Output of a DFT surrogate (not simulated directly)

amorphous (SiO2)0.883(Ta2O5)0.117
functional: ML-r2SCAN+rVV10
remark: a learned potential made the glass
ΔE_form: -2.98 eV per atom

amorphous N68B14Ti10W8
functional: ML-DFT (r2SCAN)
remark: a learned potential made the glass
ΔE_form: -0.84 eV per atom

amorphous Al86B7Y7 oxynitride with 50% N
functional: ML-r2SCAN+rVV10
remark: a learned potential made the glass
ΔE_form: -2.24 eV per atom

amorphous (GeO2)0.639(Ta2O5)0.183(PbO)0.178
functional: ML-r2SCAN+rVV10
remark: a learned potential made the glass
ΔE_form: -2.16 eV per atom

amorphous Ga49P18Te33
functional: ML-r2SCAN+rVV10
remark: a learned potential made the glass
ΔE_form: -0.25 eV per atom

amorphous Fe64P16Se20 (at.%)
functional: ML-DFT (r2SCAN)
remark: a learned potential made the glass
ΔE_form: -0.13 eV per atom

amorphous Si50Hf40Zr10 oxide
functional: ML-r2SCAN+rVV10
remark: a learned potential made the glass
ΔE_form: -3.29 eV per atom

amorphous Ga5Ge5Te49S41 (at.%)
functional: ML-r2SCAN+rVV10
remark: a learned potential made the glass
ΔE_form: -0.02 eV per atom

amorphous Al27B48H25 (at.%, mass density 1.751 g cm⁻³)
functional: ML-r2SCAN+rVV10
remark: a learned potential made the glass
ΔE_form: 0.01 eV per atom

amorphous Cr6Si8Te86 (at.%)
functional: ML-r2SCAN+rVV10
remark: a learned potential made the glass
ΔE_form: 0.06 eV per atom

amorphous Sc74Al21Ir5 oxide
functional: ML-r2SCAN+rVV10
remark: a learned potential made the glass
ΔE_form: -3.56 eV per atom

Ni41Ti24B35 glass (at.%)
functional: ML-DFT (r2SCAN)
remark: a learned potential made the glass
ΔE_form: -0.39 eV per atom

amorphous (Al2O3)0.84(La2O3)0.16
functional: ML-r2SCAN+rVV10
remark: a learned potential made the glass
ΔE_form: -3.33 eV per atom

amorphous Si56N44 (mass density 2.742 g cm⁻³)
functional: ML-r2SCAN+rVV10
remark: a learned potential made the glass
ΔE_form: -0.71 eV per atom

amorphous Al0.92Si0.08O0.433N0.738
functional: ML-r2SCAN+rVV10
remark: a learned potential made the glass
ΔE_form: -1.98 eV per atom

amorphous (ZrO2)0.505(TiO2)0.442(Ta2O5)0.053
functional: ML-r2SCAN+rVV10
remark: a learned potential made the glass
ΔE_form: -3.45 eV per atom

amorphous (Al2O3)0.493(MgO)0.299(HfO2)0.209
functional: ML-r2SCAN+rVV10
remark: a learned potential made the glass
ΔE_form: -3.27 eV per atom

amorphous Si0.92Ca0.08O1.62N0.2
functional: ML-r2SCAN+rVV10
remark: a learned potential made the glass
ΔE_form: -2.74 eV per atom

amorphous C74N10Te13H3 (at.%, mass density 2.925 g cm⁻³)
functional: ML-r2SCAN+rVV10
remark: a learned potential made the glass
ΔE_form: 0.42 eV per atom

amorphous Ta59Ge31Ba10 oxide
functional: ML-r2SCAN+rVV10
remark: a learned potential made the glass
ΔE_form: -2.70 eV per atom

amorphous Ge56Sn9Te35
functional: ML-r2SCAN+rVV10
remark: a learned potential made the glass
ΔE_form: 0.08 eV per atom

amorphous Bi24Al7Te69
functional: ML-r2SCAN+rVV10
remark: a learned potential made the glass
ΔE_form: -0.10 eV per atom

amorphous Zn44Hf29Fe27 oxide
functional: ML-r2SCAN+rVV10
remark: a learned potential made the glass
ΔE_form: -2.48 eV per atom

Co85Hf5B10 glass (at.%)
functional: ML-DFT (r2SCAN)
remark: a learned potential made the glass
ΔE_form: 0.04 eV per atom

amorphous (SiO2)0.674(ZrO2)0.197(HfO2)0.093(La2O3)0.036
functional: ML-r2SCAN+rVV10
remark: a learned potential made the glass
ΔE_form: -3.21 eV per atom

amorphous (ZrO2)0.83(TiO2)0.17
functional: ML-r2SCAN+rVV10
remark: a learned potential made the glass
ΔE_form: -3.61 eV per atom

amorphous Co55Sn35Ba10 oxide
functional: ML-r2SCAN+rVV10
remark: a learned potential made the glass
ΔE_form: -1.87 eV per atom

amorphous Ge14S86
functional: ML-r2SCAN+rVV10
remark: a learned potential made the glass
ΔE_form: -0.06 eV per atom

amorphous (ZrO2)0.592(La2O3)0.204(Bi2O3)0.106(Nb2O5)0.099
functional: ML-r2SCAN+rVV10
remark: a learned potential made the glass
ΔE_form: -3.28 eV per atom

amorphous (SiO2)0.765(Nb2O5)0.235
functional: ML-r2SCAN+rVV10
remark: a learned potential made the glass
ΔE_form: -2.90 eV per atom

amorphous Si19Ge19Sb18La44
functional: ML-r2SCAN+rVV10
remark: a learned potential made the glass
ΔE_form: -0.73 eV per atom

amorphous Si40Te38Hf22 oxynitride with 5% N
functional: ML-r2SCAN+rVV10
remark: a learned potential made the glass
ΔE_form: -2.36 eV per atom